# Estimates from a network trained on simulations for possibly hypothetical materials

crystal  space group  system  functional  remark  result
GeO₂  P4₂/mnm, no. 136  carbon atom occupying an oxygen lattice site  ML-r2SCAN with HSE06 band edges  further charges may be stable  donor level (0/+1) above E_v 1.69 eV
β-(AlₓGa₁₋ₓ)₂O₃ (x = 0.375)/β-AlₓIn₁₋ₓGaO₃ (x = 0.75), (010) orientation, at the in-plane lattice constant of β-Ga₂O₃  -  -  an ML model of a dielectric-dependent hybrid+SOC  this method failed a lab check  conduction band step from β-Al₀.₇₅Ga₁.₂₅O₃ to β-Al₀.₇₅In₀.₂₅GaO₃ -0.26 eV
BaBiMn₃AlO₇  P31c, no. 159  (101̄1) face  ML-r2SCAN meta-GGA  -  ionization potential (IP) 3.70 eV
In₄Bi₃ intermetallic  R3̄, no. 148  -  ML-r2SCAN+rVV10  -  bulk elastic modulus 41.8 GPa
P2₁/c La₂Si₂O₇(001)/Fm3̄m MgS(100) heterojunction  -  -  ML-r2SCAN+rVV10 with HSE06 band edges  -  valence band step from MgS to La₂Si₂O₇ -2.16 eV
amorphous Fe57Ni16Y14Zr13  -  -  ML-r2SCAN meta-GGA  a learned potential made the glass  formation energy 0.02 eV per atom
Ba₃Sr₆Ca₃Cr₄N₁₆  R3m, no. 160  -  ML-r2SCAN meta-GGA  -  hole mass 5.0 m₀
amorphous SiO2/HfO2 with an oxide layer of 50% La and 50% U  -  -  ML-r2SCAN meta-GGA  a learned potential made the glass; this method failed a lab check; the HfO2 is largely crystalline  threshold voltage shift ΔV_th -0.327 V